Crystal, Symmetry, Case, Method, Work function [eV]
Lu₉Cu₄Pd₈, P4/mmm, (103) facet, ML-r2SCAN+rVV10, 3.61